Surrogate-model predictions

Crystal  Functional  Remark  Result
Pb(001)/Mo2N(001) interface  ML-r2SCAN+rVV10  this method has passed no lab check, and failed one on pairs that react  ideal work of separation (W_sep) 1.7 J m⁻²
P6/mmm SrPd5(11-21)/I4/mcm Hf2Ge(112) junction  ML-r2SCAN+rVV10  -  separation work 4.18 J m⁻²
P6/mmm TaB2(10-12)/Imm2 Cu2SnTe3(010) junction  ML-r2SCAN+rVV10  -  separation work 1.86 J m⁻²
Im-3m Ta(110)/C2/c SrGa4O7(001) junction  ML-r2SCAN+rVV10  this method failed a lab check: work of separation  separation work 2.86 J m⁻²
P-3m1 Ag2F(10-10) on Fm-3m Co2MnGa(110)  ML-r2SCAN+rVV10  -  separation work 2.1 J m⁻²
Fm-3m Cu(111)/P6_3/mmc NiSb(10-10) junction  ML-r2SCAN+rVV10  -  separation work 1.79 J m⁻²
Fm-3m LiF(100)/Pm-3m ScF3(100) junction  ML-r2SCAN+rVV10  -  separation work 0.24 J m⁻²
Pt(001) on B-ended MgB2(10−14) (aluminium diboride structure)  ML-r2SCAN+rVV10  this method has passed no lab check, and failed one on pairs that react  ideal work of separation (W_sep) 4.3 J m⁻²
Pca2_1 HfO2(100)/Fm-3m RbCl(100) junction  ML-r2SCAN+rVV10  -  separation work 0.47 J m⁻²
P6_3/mmc AlTi4N3(0001)/P6_3/mcm Ti5Si3(10-10) junction  ML-r2SCAN+rVV10  -  separation work 4.68 J m⁻²
Fm-3m Ni(100)/Cmcm VB(001) junction  ML-r2SCAN+rVV10  -  separation work 5.04 J m⁻²
I4/mcm Co2B(110)/Fm-3m Cs2ZrCl6(111) junction  ML-r2SCAN+rVV10  this method failed a lab check: work of separation  separation work 0.78 J m⁻²
P6_3/mmc Nb2GaC(0001)/P6_3/mmc AuSn(0001) junction  ML-r2SCAN+rVV10  -  separation work 3.45 J m⁻²
Pmn2_1 TaIrTe4(001)/I4/mmm In(101) junction  ML-r2SCAN+rVV10  -  separation work 0.49 J m⁻²
Fm-3m Cu(100) on P212121 BaSiO3(001)  ML-r2SCAN+rVV10  this method failed a lab check: work of separation  separation work 0.69 J m⁻²
P6_3/mmc C(0001)/P6_3/mmc Mg(0001) junction  ML-r2SCAN+rVV10  -  separation work 0.2 J m⁻²
Fm-3m Ir2P(100) on Fm-3m Ni(100)  ML-r2SCAN+rVV10  -  separation work 5.16 J m⁻²
Fm-3m RbCl(110)/P6_3/mmc BN(0001) junction  ML-r2SCAN+rVV10  -  separation work 0.24 J m⁻²
P6_3/mmc ZrNi3(10-11)/Fddd TiGe2(111) junction  ML-r2SCAN+rVV10  -  separation work 3.73 J m⁻²
R-3c Al2O3(0001) on P-3m1 MgI2(01-11)  ML-r2SCAN+rVV10  -  separation work 1.11 J m⁻²
Pnma Cr3C2(001) on Fm-3m AgCl(110)  ML-r2SCAN+rVV10  this method failed a lab check: work of separation  separation work 1.95 J m⁻²
F-43m AlSb(111)A/F-43m BN(111)B junction  ML-r2SCAN+rVV10  -  separation work 1.71 J m⁻²
Fm-3m Pt(100)/R-3m Bi2Se3(0001) junction  ML-r2SCAN+rVV10  this method failed a lab check: work of separation  separation work 1.53 J m⁻²
CoAl(110)/WO2(111) interface  ML-r2SCAN+rVV10  this method has passed no lab check, and failed one on pairs that react  ideal work of separation (W_sep) 2.12 J m⁻²
Os(0001)/ZnGa2O4(001) interface  ML-r2SCAN+rVV10  this method failed a lab check: a work of adhesion's change between two substrates  ideal work of separation (W_sep) 1.39 J m⁻²
P6/mmm YB2(10-11)/Cmcm HfTe5(010) junction  ML-r2SCAN+rVV10  -  separation work 1.02 J m⁻²
Pmmn CuTe(001)/I4/mcm Ta2Ni(211) junction  ML-r2SCAN+rVV10  -  separation work 2.13 J m⁻²
P4_2/mnm MgH2(110)/Fm-3m SnF3(100) junction  ML-r2SCAN+rVV10  -  separation work 0.84 J m⁻²
I4/mmm Mn2Au(110) on P63/mcm Y5Si3(0001)  ML-r2SCAN+rVV10  -  separation work 2.36 J m⁻²
I4_1md NbP(001)/P-62m Pt2Ge(10-11) junction  ML-r2SCAN+rVV10  -  separation work 4.04 J m⁻²
P42/mnm IrO2(110) on I4/m Ti4O5(100)  ML-r2SCAN+rVV10  -  separation work 5.05 J m⁻²
Fm-3m VH2(110)/P6_3/mmc Al5C3N(0001) junction  ML-r2SCAN+rVV10  this method failed a lab check: work of separation  separation work 1.96 J m⁻²